InNbSc2O6 (Pmn21) was studied in ML-hybrid DFT (HSE06), where its electronic permittivity equals 4.8.
Within ML-DFT (r2SCAN), CdZnGe2As4 (I-4) is found to have an electronic permittivity by r2SCAN of 14.
MgZnCd2Se4 (P-1) was studied in ML-HSEsol, where its electronic permittivity equals 5.5.
Ni(PCl4)F (P-1) was studied in ML-r2SCAN+U and HSE06, where its electronic permittivity equals 3.0.
Within ML-hybrid DFT (HSE06), CuGaHfS4 (P4122) is found to have an electronic permittivity of 7.8.
Within ML-DFT (r2SCAN), Ga7InP8 (F-43m) is found to have an electronic permittivity of 9.
Within ML-r2SCAN+U and HSE06, SrCaMn(AsO4)2 (P-1) is found to have an electronic permittivity of 3.0.
Within ML-hybrid DFT (HSE06), Dy4Se3SF4 (C2) is found to have an electronic permittivity of 5.4.